crystal	symmetry	system	theory	remark	result
amorphous hafnium tantalum yttrium silicon oxide (Hf0.66Ta0.18Y0.11Si0.05O2.035)	-	-	ML-r²SCAN+rVV10	a learned potential made the glass	density 8.46 g/cm^3
RuInSi2P4	I-42m	-	ML-HSE06+D3	-	estimated band gap 0.00 eV
K3(O2)Br	P4/mmm	-	ML-HSE	-	electronic contribution to the dielectric constant 2.38
Co2RhN	P4/mmm	-	ML-r²SCAN	-	E_f 0.11 eV/atom
Sr2GaTaO6	P2_1/c	O vacancy hopping, ion charge: -2, path: the easiest	ML-HSE06 on a learned potential's paths	-	migration energy barrier 0.74 eV
Ta3Mo12Co	Pm-3m	neutral Mo vacancy defect (Vac_Mo), Mo-rich	ML-r²SCAN	-	formation energy E_f 2.97 eV
amorphous yttrium tantalum aluminum oxide (Y0.63Ta0.26Al0.11O1.76)	-	-	an ML model of a learned potential	-	density 5.78 g/cm^3
Pd(001) on C(111) (diamond structure)	-	-	ML-r²SCAN+rVV10 with HSE06 band edges	-	n-type SBH 3.92 eV
LiAlSiAs2	R3m	(10-11) surface, from the bulk band edges	ML-HSE	-	valence band maximum below the vacuum level 4.43 eV
GaAlAs2	P-4m2	Be-on-As substitution (Be_As)	ML-r²SCAN with HSE06 band edges	further charges may be stable	acceptor ionization energy (0/-1) 0.32 eV
La4MnSe7	Cm	-	ML-HSE	-	estimated band gap 1.50 eV
amorphous lutetium niobium titanium oxide (Lu0.44Nb0.37Ti0.19O1.965)	-	-	ML-r²SCAN+rVV10	a learned potential made the glass	formation energy per atom (E_form) -3.35 eV/atom
K3Rb3Be2Cu2Pd2Br18	P-3m1	-	ML-r²SCAN+rVV10	-	shear modulus G 8.1 GPa
Li2BiAsSe4	P2/m	-	ML-HSE	-	estimated band gap 1.26 eV
AlInAs2(001) [zincblende (100)]/tetragonal PbTiO3(100) interface	-	-	ML-r²SCAN+rVV10 with HSE06 band edges	-	valence band step from PbTiO3 to AlInAs2 1.47 eV
BaCr2O7	Pa-3	-	ML-r²SCAN	-	shear modulus G 11.8 GPa
amorphous Hf56Zr34Al10 oxide	-	-	ML-r²SCAN+rVV10	a learned potential made the glass	density 7.63 g/cm^3
NbTeS4	P21/m	-	ML-r²SCAN	-	resistivity ρ at 300 K 106 μΩ cm
Nb2C(01−11)–CuZn(110) interface	-	-	ML-r²SCAN+rVV10	this method failed a lab check	work of interfacial separation per unit area 3.02 J m-2
InTi on amorphous Al2O3	-	-	ML-r²SCAN	a learned potential made the glass	work of separation W_sep without relaxation 0.99 J m-2
In2Sb3AsO12	P312	(11-22) surface	ML-r²SCAN+rVV10	-	surface energy γ 1.36 J m-2
ScIn3S4	Cc	-	ML-r²SCAN+rVV10	-	effective mass of electrons 0.63 m_0
NbS2–single-layer phosphorene interface	-	-	ML-r²SCAN+rVV10 with HSE06 band edges	this method failed a lab check	n-type SBH 1.34 eV
a-S-Se-Ge (31 at.% Se and 30 at.% Ge, balance S)	-	-	ML-r²SCAN+rVV10	a learned potential made the glass	tensile modulus 15.1 GPa